These calculated values have been blurred a little, so none is exact.

Approximate DFT-r2SCAN | the Si-on-Si0.75Ge0.25(001) heterojunction with Mg incorporated on an interfacial Ge or Si lattice site (sheet concentration of 1.66×10¹⁴ atoms/cm²) (remark: the alloy is an ordered stand-in) | substitutional impurity energy on the silicon site in the sixth atomic plane of Si0.75Ge0.25, referenced to the principal interface site | 0.0 eV
System: O in place of As or P at the interface of In0.5Ga0.5P on GaAs(001) (1.56×10¹⁴ per cm²); functional: approximate DFT-r2SCAN; energy for As-site substitution in the seventh GaAs atomic plane with respect to the main interfacial site: 0.51 eV.
The approximate DFT-r2SCAN value of the energy of an interstitial in bulk Si relative to the main interface site for interstitial O at the Si0.75Ge0.25/Si(001) interface (sheet concentration of 1.69×10¹⁴ atoms/cm²) (remark: the alloy is an ordered stand-in; a nearly equal site gives another shift) is about 0.11 eV.
Result for interstitial Cu at the Si0.5Ge0.5/Si(110) interface (sheet concentration of 1.19×10¹⁴ atoms/cm²) (remark: the alloy is an ordered stand-in), approximate DFT-r2SCAN level, energy of an interstitial in bulk Si relative to the main interface site: 0.03 eV.
System: interstitial Na at the Si0.75Ge0.25/Si(001) interface (sheet concentration of 1.69×10¹⁴ atoms/cm²) (remark: the alloy is an ordered stand-in); functional: approximate DFT-r2SCAN; energy difference, bulk interstitial in Si0.75Ge0.25 minus principal interface site: 0.00 eV.
We report the approximate DFT-HSE06 energy for Si-site substitution in the second atomic layer of Si with respect to the main interfacial site for an interfacial C_Ge or C_Si defect in the Ge/Si(001) heterostructure (sheet concentration of 1.69×10¹⁴ atoms/cm²) as about -0.01 eV.
Question: For P substituting for N at the Al0.25Ga0.75N/GaN(0001) heterointerface (sheet concentration of 2.85×10¹⁴ atoms/cm²), what is the energy on the N site in the first atomic layer of Al0.25Ga0.75N relative to the main interface site in approximate DFT-r2SCAN? Answer: 0.07 eV.
The substitutional impurity energy on the germanium site in the bulk region of Si0.5Ge0.5, referenced to the principal interface site for substitutional C on Ge or Si sites at the Si0.5Ge0.5/Si(110) interface (sheet concentration of 1.19×10¹⁴ atoms/cm²) (remark: the alloy is an ordered stand-in), according to approximate DFT-r2SCAN, is about 0.14 eV.
The short answer is that the approximate DFT-r2SCAN energy difference ΔE (Si site in the 2nd Si0.5Ge0.5 atomic plane minus main interfacial site) for substitutional Tl on Ge or Si sites at the Si0.5Ge0.5/Si(111) interface (sheet concentration of 1.95×10¹⁴ atoms/cm²) (remark: the alloy is an ordered stand-in) is about 0.0 eV.
With the approximate DFT-r2SCAN functional, the energy on the In site in the third InP atomic layer relative to the main interface site for germanium substituted for aluminum or indium at the interface between In0.5Al0.5As and the InP(001) substrate (sheet concentration of 1.43×10¹⁴ atoms/cm²) works out to 0.1 eV.
Note that the approximate DFT-r2SCAN site energy w.r.t. the main interface site (substitutional, bulk-like Ge) for an interfacial Zn_Ge or Zn_Si defect in the Ge/Si(110) heterostructure (sheet concentration of 1.59×10¹⁴ atoms/cm²) is about -0.16 eV.
For substitutional B on Ge or Si sites at the Si0.75Ge0.25/Si(110) interface (sheet concentration of 1.19×10¹⁴ atoms/cm²) (remark: the alloy is an ordered stand-in), we find the approximate DFT-HSE06 site energy w.r.t. the main interface site (substitutional, bulk-like Si) to be about 0.13 eV.
